| formula | symmetry | system | functional | remark | result |
|---|---|---|---|---|---|
| α2-Ti3Al (0001)/trigonal CaCd2P2 (10-11) junction, lattice match 3 | - | - | ML-r²SCAN+rVV10 | this method failed a lab check | work of separation 1.87 J/m2 |
| V2AlC on 3C-SiC(001) | - | - | ML-DFT-r2SCAN | - | specific interface energy γi 1.44 J/m2 |
| Ba7V3Fe3S14 | Pbam | - | ML-r²SCAN+rVV10 | - | direction-averaged phonon thermal conductivity of the isotopically pure crystal at 300 K from the Boltzmann transport equation with r2SCAN 1.56 W/mK |
| Cr2MnSr3O10 | C2/c | - | ML-r²SCAN+U | - | bulk modulus B 80 GPa |
| antifluorite Li2O (111) on orthorhombic Sb2Se3 (101), lattice match 3 | - | - | ML-r²SCAN+rVV10 with HSE06 band edges | - | valence band offset (Li2O relative to Sb2Se3) 0.06 eV |
| Sn3GaTa5 | P63/mcm | - | ML-r²SCAN+rVV10 | - | bulk modulus B 180 GPa |
| Ca3Al2O6 (C3A) | P1 | - | ML-DFT-HSE06 | without LO-TO splitting | highest Γ-point phonon frequency 877 cm⁻¹ |
| Te0.39S0.34As0.24Se0.03 glass | - | - | ML-r²SCAN+D3 | a learned potential made the glass | predicted Eg (without band tails) 1.25 eV |
| Zn dissolved in Co at 600 K | - | - | ML-DFT-r2SCAN | - | GB segregation free energy -0.15 eV |
| MnSrO2Br | P21/c | - | ML-DFT-HSE06 | - | ε(0) 9.8 |
| LaCu2 | Fddd | (001) surface | ML-RPBE | - | RPBE-calculated nitrogen adsorption energy ΔE_N* -1.11 eV |
| Al2La2Si3 | C2/m | - | ML-r²SCAN, quasi-harmonic to first order | - | mean linear thermal expansion coefficient at 300 K from r2SCAN 10.2 ppm/K |
| Sr(001) on N-ended MoN(11−20) (δ-MoN structure) | - | - | ML-r²SCAN+rVV10 | this method failed a lab check | work of separation 1.66 J/m2 |
| silicon lanthanum aluminum oxynitride glass (La/(Si+La+Al) = 0.25, Al/(Si+La+Al) = 0.07, N/(N+O) = 0.4) | - | - | an ML model of a learned potential | - | specific mass 3.86 g/cc |
| Li on β-Ga2O3(-201) | - | - | ML-r²SCAN with HSE06 band edges | this method failed a lab check | ΦBn -0.48 eV |
| aluminum lanthanum hafnium yttrium oxynitride glass (La/(Al+La+Hf+Y) = 0.22, Hf/(Al+La+Hf+Y) = 0.19, Y/(Al+La+Hf+Y) = 0.15, N/(N+O) = 0.39) | - | - | ML-r²SCAN with HSE06's shift | a learned potential made the glass; this method failed a lab check | predicted Tauc-plot optical bandgap 3.78 eV |
| Ag3Zn3Al | P-1 | - | ML-DFT-r2SCAN | - | formation enthalpy -0.01 eV per atom |
| YNb15As16 | Fmm2 | - | ML-DFT-r2SCAN | - | predicted bandgap 0.00 eV |
| WMo6TiTa6 | Cm | (010) facet | ML-DFT-r2SCAN | - | surface energy 2.90 J/m2 |
| β-Al0.75In0.5Ga0.75O3/β-Al0.25In0.25Ga1.5O3 on β-Al0.75Ga1.25O3(001) | - | - | an ML model of a dielectric-dependent hybrid+SOC | this method failed a lab check | conduction band offset (β-Al0.25In0.25Ga1.5O3 relative to β-Al0.75In0.5Ga0.75O3) 0.01 eV |
| YAl3Ni5As4PdRu3 | P1 | - | ML-DFT-r2SCAN | - | plasma energy ħω_p 1.94 eV |
| Sc12VGe2W9 | Pmmm | - | ML-DFT-r2SCAN | - | predicted bandgap 0.00 eV |
| P21/c HfO2(11-1) on I4/mmm K2HgO2(001) | - | - | ML-r²SCAN+rVV10 with HSE06 band edges | - | valence band offset (HfO2 relative to K2HgO2) -3.27 eV |
| Mn5Li2F12 | C2/m | (110) facet, from the bulk band edges | ML-DFT-HSE06 | - | ionization potential (IP) 6.58 eV |
| AlVO3 | Pnma | - | ML-PBEsol+U | without LO-TO splitting | highest Γ-point phonon frequency 748 cm⁻¹ |
| amorphous Sb24Se62S14 | - | - | an ML model of a learned potential | - | specific mass 4.65 g/cc |
| ZrO2 with a largely disordered Zn3W metal gate, interfacial oxygen 7 nm⁻² | - | - | ML-DFT-r2SCAN | a learned potential made the glass | work per unit area to separate the interface without relaxation 2.83 J/m2 |
| ZrOs deposited on diamond (110) | - | - | ML-r²SCAN with HSE06 band edges | this method failed a lab check | ΦBn 4.36 eV |
| SrMg6Pd9O25 | R3c | - | ML-DFT-r2SCAN | - | mh 5.9 m_0 |
| Ca3SbO6 | P-1 | - | ML-DFT-r2SCAN | - | predicted bandgap 0.68 eV |
| P2O5 | Fdd2 | C on O's site, in the growth that favours it most | ML-r²SCAN with HSE06 band edges | further charges may be stable | ΔHf (EF = E_VBM + Eg/2) 3.72 eV |
| bilayer Mn2ZnSe4 | - | - | ML-r²SCAN+rVV10 | this method failed a lab check | work of separation 0.437 J/m2 |